formula & space group & functional & electronic permittivity \\
\hline
BiSiO3F & P-62c & ML-r2SCAN meta-GGA & 3.57 \\
Ba$_{3}$AlS$_{4}$Cl & Pnma, No. 62 & ML-r2SCAN and r2SCAN+rVV10 & 4.33 \\
K$_{2}$CdBr$_{4}$ & P2$_{1}$/c, No. 14 & ML-HSE06 hybrid DFT & 2.81 \\
Ca$_{2}$ZrO$_{4}$ & Pbam, No. 55 & ML-r2SCAN meta-GGA & 3.80 \\
Al$_{6}$WO$_{12}$ & R$\bar{3}$, No. 148 & ML-r2SCAN meta-GGA & 3.87 \\
beta-SnWO$_{4}$ & - & ML-r2SCAN+U and HSE06 & 3.79 \\
ScGa$_{2}$AlO$_{6}$ & C2/c, No. 15 & ML-r2SCAN meta-GGA & 3.70 \\
TcAlGe & I4mm, No. 107 & ML-HSE06 hybrid DFT & 18.3 \\